Estimated by a model fitted to DFT

When Re(0001) on Ti-ended Ti2AlC(0001) (211 MAX structure) is calculated with ML-r2SCAN+rVV10 (remark: this method has passed no lab check, and failed one on pairs that react), the interfacial work of separation is 5.29 J/m2. When the MgSiAs<sub>2</sub> (110) (I-42d)/MgGeP<sub>2</sub> (110) (I-42d) interface is calculated with ML-r2SCAN+rVV10, the interfacial work of separation is 1.69 J/m2. We ran ML-r2SCAN+rVV10 on Be(0001) on Y2SiO5(−111) (X2 oxyorthosilicate structure) (remark: this method failed a lab check: a work of adhesion's change between two substrates) and found that its interfacial work of separation is 1.27 J/m2. We ran ML-r2SCAN+rVV10 on P42/mnm ZnF2(100) on Pnma SnSe(100) and found that its interfacial work of separation is 0.34 J/m2. When the Y<sub>3</sub>GaO<sub>6</sub> (110) (Cmc2<sub>1</sub>)/Gd<sub>3</sub>GaO<sub>6</sub> (110) (Cmc2<sub>1</sub>) interface is calculated with ML-r2SCAN+rVV10, the interfacial work of separation is 2.31 J/m2.